Estimated by a model fitted to DFT

monoclinic ZrO2, Li substituting for Zr in the first coordination shell of the Ta_Zr substitutional defect; ML-estimated HSE06 (remark: shallow levels aren't counted); ε(-2/-3) referenced to the valence band edge: 5.18 eV
monoclinic HfO2, complex of As occupying one Hf site and one Cr atom in an interstitial position at nearest-neighbour separation; ML-estimated HSE06 (remark: shallow levels aren't counted); +1/0 thermodynamic level (from VBM): 3.22 eV
4H-SiC [P63mc], Ga_Si-H_Si pair; surrogate HSE06 (remark: shallow levels aren't counted); 0/-1 level, VBM-referenced: 0.39 eV
corundum (Al2O3), Mg on the Al sublattice next to one Br atom in place of a host O atom; estimated HSE06 (remark: shallow levels aren't counted); transition level for +1/0 relative to the VBM: 0.97 eV
quartz (SiO2) [P3221], Be on the Si sublattice and N at a site normally held by O side by side; surrogate HSE06 (remark: shallow levels aren't counted); ε(0/-1) referenced to the valence band edge: 3.15 eV